Surrogate-model predictions

1. α-GaGeTe (0001) covered by α-BaCu₂S₂ (100): surrogate r²SCAN+rVV10 work of separation 0.56 J/m2
2. ε-GaSe (0001) covered by B2 HoRh (110): surrogate r²SCAN+rVV10 (remark: this method failed a lab check: work of separation) work of separation 1.09 J/m2
3. scheelite-type HfGeO₄ (103) covered by orthorhombic Ca₂Ge (100): surrogate r²SCAN+rVV10 work of separation 2.26 J/m2
4. orthorhombic AlInN₂ (010) [wurtzite (10-10)] covered by perovskite GdScO₃ (110): surrogate r²SCAN+rVV10 work of separation 1.49 J/m2
5. film of Pt₃Sn (111) on N-terminated ε-Fe2N-structured Ta₂N (0001): surrogate r²SCAN+rVV10 (remark: this method has passed no lab check, and failed one on pairs that react) work of separation 2.32 J/m2
6. tetragonal WSi₂ (001) covered by cubic ScAl₃ (110): surrogate r²SCAN+rVV10 work of separation 2.91 J/m2
7. tetragonal AcOCl (001) covered by cubic MgSe (100): surrogate r²SCAN+rVV10 work of separation 0.32 J/m2
8. cubic CdF₂ (111) covered by hexagonal Nb₃S₄ (112̄0): surrogate r²SCAN+rVV10 (remark: this method failed a lab check: work of separation) work of separation 1.05 J/m2
9. tetragonal VNi₃ (112) covered by tetragonal YSi₂ (101): surrogate r²SCAN+rVV10 work of separation 3.64 J/m2
10. orthorhombic YGe (001) covered by AlB2-type ThNi₂ (101̄0): surrogate r²SCAN+rVV10 work of separation 3.48 J/m2
11. cubic TiW (100) [bcc (100)] covered by orthorhombic Cu₂SnTe₃ (010): surrogate r²SCAN+rVV10 work of separation 2.65 J/m2
12. rhombohedral B₆As (101̄1) covered by cubic Cu₃Au (100): surrogate r²SCAN+rVV10 (remark: this method failed a lab check: work of separation) work of separation 3.24 J/m2
13. B2 YAg (111) covered by β-Ta₂N (0001): surrogate r²SCAN+rVV10 work of separation 3.27 J/m2
14. Pm-3m MgPd(110) on Pnma Ni3B(010): surrogate r²SCAN+rVV10 work of separation 3.22 J/m2
15. orthorhombic SiS₂ (100) covered by hexagonal Hf (0001): surrogate r²SCAN+rVV10 (remark: this method failed a lab check: work of separation) work of separation 2.38 J/m2
16. trigonal HfSe₂ (0001) covered by wurtz-kesterite Ag₂ZnSiS₄ (010): surrogate r²SCAN+rVV10 work of separation 0.29 J/m2
17. film of Cu (111) on fluorite-structured CeO₂ (110): surrogate r²SCAN+rVV10 (remark: this method failed a lab check: a work of adhesion's change between two substrates) work of separation 1.24 J/m2
18. perovskite LaRhO₃ (110) covered by cubic SrPd₂ (111): surrogate r²SCAN+rVV10 (remark: this method failed a lab check: work of separation) work of separation 2.72 J/m2
19. Im-3m V(100) on P6/mmm AlB2(0001): surrogate r²SCAN+rVV10 work of separation 5.05 J/m2
20. Cu(001) on TiAl-ended Ti3AlN(001) (antiperovskite structure): surrogate r²SCAN+rVV10 (remark: this method has passed no lab check, and failed one on pairs that react) work of separation 3.1 J/m2
21. cubic TiPtGe (110) covered by tetragonal Bi₂O₂Te (103): surrogate r²SCAN+rVV10 work of separation 2.14 J/m2
22. CoAl(110) on TiB(101) (FeB structure): surrogate r²SCAN+rVV10 (remark: this method has passed no lab check, and failed one on pairs that react) work of separation 3.44 J/m2
23. perovskite GdScO₃ (001) covered by antifluorite Rh₂P (100): surrogate r²SCAN+rVV10 (remark: this method failed a lab check: work of separation) work of separation 2.22 J/m2
24. tetragonal PrOCl (001) covered by tetragonal ThOS (001): surrogate r²SCAN+rVV10 work of separation 0.98 J/m2